Estimates, from a fitted model

For each compound: ML-estimated bulk modulus K [GPa]; ML-estimated coefficient of thermal conductivity [W/(m K)]
Na3Pr3IrRu3O16 120, 2.5
Dy3Mn2In5CoRu4 110, 10
Pnma AsCl7 8, 1.3
Sm-Y-Mn-Nb compound SmYMnNb 62, 4.1
La-Mn-Al compound LaMn4Al8 100, 8
strontium nickel nitride (SrNi2N2) 90, 14
lanthanum strontium boride (La0.7Sr0.3B6) 170, 57
C2/c SrSi2O5 130, 3.1
CaCu3Zr4O12 190, 2.8
gadolinium praseodymium palladium boride (Gd0.97Pr0.03Pd3B0.44) 150, 17
calcium strontium mercury oxide (Ca0.96Sr0.04HgO2) 72, 4.7
Ima2 TlV2Br3O13 28, 1.2
BiBS3 30, 1.1
cadmium hafnium fluoride (CdHfF6) 37, 2.9
VClS 29, 5.0
Sn2OS3 35, 3.2